# Output of a DFT surrogate for possibly hypothetical materials

Formula; Space group; Theory; Remark; Result
SiO2 with a TiNb metal gate; -; ML-r2SCAN; "a learned potential made the glass; this method failed a lab check"; WF_eff 3.88 eV
Sm4MgFePt2O12; Fmm2; ML-PBEsol+U; -; static dielectric constant ε_0 19.1